Learned estimates of DFT results for known or invented materials (not simulated directly).

Q: What does ML-r²SCAN give for KZnSb in P4/nmm?
A: The ΔEf is -0.45 eV/atom.

Task: estimate the ML-r²SCAN result for a TcRh3(110) slab in Pm-3m.
Answer: vacuum work function 4.54 eV

Task: estimate the ML-HSE result for N on Sc's site in GaSc3N4 in Cm (remark: further charges may be stable).
Answer: trap level Et − Ev (-/0) 2.08 eV

Q: What does ML-HSE06+SOC give for the ZnS1−xTex (x = 0.875)/In0.125Al0.875As0.5Sb0.5 heterojunction, pseudomorphic on InP(001) (remark: this method failed a lab check)?
A: The valence band offset Ev(ZnS0.125Te0.875) − Ev(In0.125Al0.875As0.5Sb0.5) is -0.16 eV.